Surrogate-model predictions

We ran ML-estimated HSE06 on the Mg_Al substitutional defect directly beside the Be_Al substitutional defect in α-Al2O3 and found that its binding energy (positive if they attract) (Fermi level at mid-gap) is -0.45 eV.